{"formula": "Ba5ScS6", "sg": "C2/m, no. 12", "xc": "ML-r2SCAN+rVV10", "formation energy per atom [eV per atom]": -2.3}
{"formula": "Zr6RhP2", "sg": "P-62m, no. 189", "xc": "ML-r2SCAN", "formation energy per atom [eV per atom]": -0.9}
{"formula": "MgTi2Te4", "sg": "C2/m, no. 12", "xc": "ML-r2SCAN", "formation energy per atom [eV per atom]": -0.9}
{"formula": "Ag4TeF10", "sg": "R3m", "xc": "ML-r2SCAN", "formation energy per atom [eV per atom]": -1.5}
{"formula": "Sb2In2Se5", "sg": "P-3m1, no. 164", "xc": "ML-r2SCAN+rVV10", "formation energy per atom [eV per atom]": -0.4}
{"formula": "Ga8Sn7Mo4PtW12", "sg": "P1, no. 1", "xc": "ML-r2SCAN", "formation energy per atom [eV per atom]": 0.0}
{"formula": "La5Y5Sb8As2", "sg": "P-6m2", "xc": "ML-r2SCAN+rVV10", "formation energy per atom [eV per atom]": -1.5}
{"formula": "K2Cd4TePb2Se6", "sg": "Pnnm, no. 58", "xc": "ML-r2SCAN+rVV10", "formation energy per atom [eV per atom]": -0.8}
{"formula": "Th2Rh6H", "sg": "Fm-3m, no. 225", "xc": "ML-LDA", "formation energy per atom [eV per atom]": -0.7}
{"formula": "Ni2PtAl4", "sg": "C2/m, no. 12", "xc": "ML-r2SCAN+rVV10", "formation energy per atom [eV per atom]": -0.7}
{"formula": "Er14NbIn7Co28Si2Ni21", "sg": "P-4m2, no. 115", "xc": "ML-r2SCAN", "formation energy per atom [eV per atom]": -0.3}
{"formula": "BaNaBiO3", "sg": "Cmc21", "xc": "ML-r2SCAN+rVV10", "formation energy per atom [eV per atom]": -2.0}